# Machine-learning estimates for possibly hypothetical materials

According to ML-DFT-HSE06, the (10-1) surface of Rb3SmF6 in P21/c (from the bulk band edges) (remark: 4f levels left out) has an ionization energy of 8.7 eV. At the ML-r2SCAN+rVV10 level, Ga8H24MnO2P4Se10 in I-4, #82 shows an effective hole mass of 7 mₑ. At the ML-DFT-HSE06 level, a neutral Ga vacancy in MnGa2S4 in Pna21 (Ga-rich) shows a formation enthalpy of 4.3 eV. At the ML-r2SCAN+rVV10 with HSE06 band edges level, Sn on In's site in In2Te3 in I41md (in the growth that favours it most) (remark: further charges may be stable) shows a defect formation energy E^f for a mid-gap Fermi level of 0.8 eV. At the ML-DFT-r2SCAN level, Ta as a dilute alloying solute in Ni in P6_3/mmc, #194 shows a heat of solution with respect to the pure elemental solute of -1.0 eV. At the ML-r2SCAN+rVV10 with HSE06 band edges level, Pd3Sn(111) (Pm-3m) on a RuGa2(010) (Fddd) substrate (remark: this method failed a lab check) shows an E_c − E_F at the interface of 0.8 eV. According to ML-DFT-r2SCAN, amorphous Al52Lu25Hf15Si8 oxide (remark: a learned potential made the glass) has an ε_s of 11. According to ML-DFT-r2SCAN, NaTbFeH6 in F-43m (temperature: 300) has a mean κ_lat at room temperature with no phonon–isotope scattering (r2SCAN phonon BTE) of 11 W/m-K. At the ML-r2SCAN+rVV10 with HSE06 band edges level, Tm(10-10) (P6_3/mmc) on a CsS(011) (Immm) substrate (remark: this method failed a lab check; 4f levels left out) shows an E_c − E_F at the interface of 1.1 eV. According to ML-DFT-r2SCAN, amorphous SiO2/HfO2 with an oxide layer of 75% Nd and 25% Be (remark: a learned potential made the glass; this method failed a lab check; the HfO2 is largely crystalline) has a V_t shift of -0.46 V. At the ML-r2SCAN+rVV10 level, In7Rb2Sb in P-4m2, #115 shows a rigidity modulus of 13 GPa. At the ML-r2SCAN+rVV10 level, a Co(111) (Fm-3m)/Ta2Ni(211) (I4/mcm) stack (remark: this method failed a lab check) shows a work of interfacial separation of 5.1 J/m2. At the ML-r2SCAN+rVV10 level, the Os(10-10)–single-layer α-In2Se3 (tetrahedral In down) interface shows a work of adhesion W_adh for rigid separation of 4.0 J/m2. According to ML-r2SCAN+rVV10, monolayer MoSSe (S side down) on Nb2CS2 has a work of adhesion W_adh for rigid separation of 0.3 J/m2. At the ML-r2SCAN with HSE06's shift level, amorphous Sn43Si22W18Zn17 oxide (remark: a learned potential made the glass; this method failed a lab check) shows an estimated band gap energy by the Tauc method of 3.8 eV. According to ML-DFT-HSE06, O10PbSi2Sr2Zr in P2_1/c, #14 has an estimated energy gap of 3.8 eV. At the ML-r2SCAN with hybrid band edges level, the a-Si0.6Ge0.4O2/Si interface (remark: a learned potential made the glass; this method failed a lab check) shows a conduction-edge offset (Si0.6Ge0.4O2 relative to Si) of 2.0 eV. According to ML-r2SCAN+rVV10, a-Si17.4Mg13.6Zr6.8O62.1 (remark: a learned potential made the glass) has a formation energy E_f of -3.1 eV/atom. At the ML-DFT-r2SCAN level, Na6PdF8 in Fm-3m shows a bulk modulus of 47 GPa. At the ML-HSE06 + spin-orbit coupling level, the Ga0.3125Al0.6875As–GaAs heterointerface, strained to Al0.9375Ga0.0625As (001) (remark: this method failed a lab check) shows a CBO (GaAs relative to Al0.6875Ga0.3125As) of -0.3 eV. According to ML-DFT-r2SCAN, NpNb2Mo4S10 in C2/c has an effective hole mass of 2.0 mₑ. According to ML-DFT-r2SCAN, AlN7V6 in R-3m, #166 has a rigidity modulus of 246 GPa. According to ML-DFT-HSE06, CaO8PbV2 in C2/m, #12 has an estimated energy gap of 3.5 eV. According to ML-DFT-r2SCAN, the PrPt2(113) surface in Cmmm, #65 has a work function Φ of 3.6 eV. At the ML-DFT-r2SCAN level, Nb6Sn3C2Se4S in P63/mmc shows a rigidity modulus of 42 GPa. According to ML-r2SCAN+rVV10 with HSE06 band edges, Pnma CuSbS2(001) on P42/mnm MgH2(110), fit 2 has a VBO (CuSbS2 relative to MgH2) of 1.9 eV. At the ML-DFT-r2SCAN level, AgPa2Pt3 in P4/mmm, #123 shows a ħω_p of 4.2 eV. At the ML-r2SCAN with HSE06 band edges level, NbH2 on ZnO(10-10) (remark: this method failed a lab check) shows an E_c − E_F at the interface of 0.0 eV. At the ML-DFT-r2SCAN level, the (211) surface of CdAl2Se4 in Fd-3m shows a meta-GGA (r2SCAN) adsorption energy for *N of 1.1 eV. According to ML-r2SCAN+rVV10 with HSE06 band edges, Pd(110) (Fm-3m) on a CaGe2O5(10-1) (P-1) substrate, coincidence cell 3 (remark: this method failed a lab check) has an E_c − E_F at the interface of 1.9 eV. At the ML-DFT-PBEsol level, C5Sc5Zr in C2/m, #12 shows a bulk modulus of 145 GPa. According to ML-DFT-r2SCAN, CaCuGe2Ni2 in P4/nmm, #129 has a resistivity ρ at 300 K of 19 micro-ohm cm.